# Properties predicted by machine learning for known or invented materials (not simulated directly)

Task: estimate the ML-r2SCAN result for Al₂O₃ with a Ga₃Cu overlayer (remark: a learned potential made the glass).
Answer: rigid work of separation 0.6 J/m^2

Q: What does ML-r2SCAN give for HfO₂ with a crystalline PtRu overlayer, with 2 interfacial O atoms per nm² (remark: a learned potential made the glass)?
A: The rigid work of separation is 1.8 J/m^2.